Ge0.375Si0.625/Si0.78125Ge0.09375Sn0.125 heterostructure on ZnTe(001) by ML-HSE06+SOC (remark: this method failed a lab check) -> ΔEv (Si0.625Ge0.375 relative to Si0.78125Ge0.09375Sn0.125) 0.07 eV
Ga0.1875In0.8125As/In0.1875Ga0.8125As0.8125P0.1875 heterostructure on GaAs(001) by ML-HSE06+SOC (remark: this method failed a lab check) -> ΔEv (In0.8125Ga0.1875As relative to In0.1875Ga0.8125As0.8125P0.1875) 0.31 eV